ML-r2SCAN with HSE06 band edges predicts that interstitial Sr in Ca3P2 (Ia-3) (in the growth that favours it most) (remark: further charges may be stable) has a defect formation energy with E$_{F}$ halfway between the VBM and CBM of -0.1 eV.

ML-HSE06 gives Ca$_{2}$GeSe$_{4}$ (R3m, no. 160) a predicted VBM–CBM gap of 0.9 eV.

ML-r2SCAN+rVV10 predicts that Pt (001) in contact with lithium niobate-type LiTaO$_{3}$ (10$\bar{1}$0) (remark: this method failed a lab check) has an interfacial cleavage energy of 1.2 J/m².

ML-r2SCAN gives the (10-10) surface of MnFeSb8 (P-31c) an E$_{vac}$ − E$_{F}$ of 4.5 eV.